At the ML-r2SCAN+rVV10 level, paired Y-on-Tl and Tl-on-Y antisites in Ni$_{2}$Tl$_{3}$Y$_{3}$GeSe$_{9}$ (space group P3m1, #156) (charge: 0) shows an energy to exchange two nearby atoms of 1.30 eV.

At the ML-DFT (r2SCAN) level, paired C-on-Hf and Hf-on-C antisites in ordered Hf$_{0.25}$Zr$_{0.75}$C (space group Cmmm, #65) (charge: 0) shows an energy to exchange two nearby atoms of 12.38 eV.

According to ML-DFT (r2SCAN), paired La-on-Ge and Ge-on-La antisites in La$_{4}$Ge$_{4}$O$_{5}$N$_{6}$ (space group P2$_{1}$3, #198) (charge: 0) has an energy to exchange two nearby atoms of 3.91 eV.

According to ML-DFT (r2SCAN), paired Ge-on-W and W-on-Ge antisites in WGe$_{5}$ (space group P6$_{3}$22, #182) (charge: 0) has an energy to exchange two nearby atoms of 2.93 eV.